Machine-learning estimates, not calculations

{"compound": "Ta2Si(112) with a Hf(0001) overlayer", "method": "ML-predicted r2SCAN+rVV10", "remark": "this method has passed no lab check, and failed one on pairs that react", "work of interfacial separation per unit area [J/m²]": 4.31}
{"compound": "Ta5Si3(101) on top of Ta5Ge3(110)", "method": "ML-predicted r2SCAN+rVV10", "interface separation energy [J/m²]": 4.89}